CaGeS3 in C2/m by ML-rev-vdW-DF2 -> formation energy -1.08 eV/atom
La3AgIn2S8 in Cm by ML-r2SCAN meta-GGA -> formation energy -1.59 eV/atom
MgSn7Ge2S12 in Pm by ML-r2SCAN+rVV10 -> formation energy -0.56 eV/atom
NbI2Cl2 in P-1 by ML-r2SCAN+rVV10 -> formation energy -1.10 eV/atom
Sr3Mg6Cu18Pd4 in I4/mcm by ML-r2SCAN meta-GGA -> formation energy -0.18 eV/atom
Zn3Pt2Ga4 in R-3m by ML-r2SCAN meta-GGA -> formation energy -0.36 eV/atom
AlHfF7 in P-1 by ML-r2SCAN meta-GGA -> formation energy -3.90 eV/atom
MnScMoO4 in Imma by ML-r2SCAN+U -> formation energy -2.66 eV/atom
Hf8Zr2NiSb5 in I422 by ML-r2SCAN meta-GGA -> formation energy -0.61 eV/atom
YGaIn3 in I4mm by ML-r2SCAN meta-GGA -> formation energy -0.29 eV/atom
Ti3Fe4Ga2Si2 in Immm by ML-DFT (PBEsol) -> formation energy -0.54 eV/atom
Sr2MgAg16 in R3m by ML-r2SCAN meta-GGA -> formation energy -0.11 eV/atom